Compound & Symmetry & Method & Reflectivity (633 nm) [%] \\
\hline
hexagonal Rh6Al3Sn2B2 & P-62m & ML-r2SCAN & 49 \\
tetragonal VPd9Zn2 & P4/mmm & ML-r2SCAN & 69 \\